Estimated by a model fitted to DFT

ML-estimated HSE06 predicts that interstitial Cu next to interstitial Cu in monoclinic HfO2 in P21/c (remark: shallow levels aren't counted) has a trap level E_t − E_v (+4/+3) of 1.85 eV.
estimated HSE06 gives a complex of a substitutional Co impurity at the C site and the K interstitial in 4H-silicon carbide an association energy for (Co_C–Kᵢ)⁺³ from Co_C⁺² + Kᵢ⁺¹ (positive = bound) of -0.4 eV.